Estimates, from a fitted model

ML-estimated bandgap [eV]:
Fe₂O₀.₉S₂.₁ | 0.91
SrY₂MgO₅ | 5.51
Li₃La₃Sn₄S₁₃ | 1.96
rhombohedral Fe₀.₉₄Re₀.₀₆Cl₂ (space group R-3m) | 3.56
Sr₀.₉₇Ba₀.₀₃In₂O₄ | 3.73
GeSb₂.₈Bi₁.₂Te₇ | 0.28
CsNaMoO₄ | 4.43
MoSN₀.₁₈O₅.₈₂ | 2.67
KGdSe₂ | 3.10
Ba₁₂P₆Bi₂MoS₂₆ | 1.94
rhombohedral Tl₃Te₃As (space group R3m) | 0.81
Zn₂Te₁.₈W₁.₂O₈ | 3.81
Rb₉In₁₃S₂₄ | 2.99
K4Ba2Si2PbS9 | 2.84
hexagonal AlN₀.₉₅P₀.₀₅ (space group P6₃mc) | 5.57
InIrSe | 0.66
CsCdBr₂Cl | 4.26
Hf₂P₂O₇ | 5.44
Na₂Al₆ZnHg₃Se₁₄ | 2.38
Li₀.₀₅₅₈Tl₀.₉₃Cd₂.₁₅Ag₀.₈₇₄₂Se₄ | 1.02
YTl0.95Na0.05S2 | 2.11
B24.7C1.3H31Ge | 5.60
CdGaTeSb | 0.96
CdInAsSe0.75O0.25 | 0.74
TlYbZnS₃ | 2.20
Na₄Cu₃Fe₉O₁₇ | 1.53
CdFe₆Cu₃TeSe₉ | 0.49
Bi0.76Sb1.24Te3 | 0.15
Cs₀.₃Rb₀.₇SnI₃ | 1.49
GdNbSe0.5O3.5 | 2.52
ZnW₀.₄₈Mo₀.₅₂O₄ | 3.46
orthorhombic Cs₀.₃₆Rb₀.₆₄SnI₃ (space group Pnma) | 1.64